Values estimated by a neural network for real and hypothetical materials.

1. tetragonal BaCrNa2O5 [I4/mcm]: ML-r2SCAN (remark: without LO-TO splitting) top zone-centre optical mode 923 cm^-1
2. YZn3CdInTe7 [Cc]: ML-r2SCAN effective mass of holes 0.6 m_0
3. non-crystalline TaLaBaOx (Ta:La:Ba = 62:20:18): ML-r2SCAN+rVV10 (remark: a learned potential made the glass) Young modulus 73 GPa
4. non-crystalline Si-Al-Zr-O-N (cation ratio Si:Al:Zr = 52:31:17, N/(N+O) = 0.5): ML-r2SCAN+rVV10 (remark: a learned potential made the glass) Young modulus 165 GPa